Machine-learning estimates, not calculations

Task: estimate the ML-estimated r2SCAN+rVV10 result for cubic BN(110) with a cubic YH2(110) overlayer (remark: this method failed a lab check: work of separation).
Answer: work of separation 1.92 J/m²

Task: estimate the ML-estimated r2SCAN+rVV10 result for tetragonal Gd2BiO2(001) with a cubic Ba3SnO(100) overlayer.
Answer: work of separation 1.79 J/m²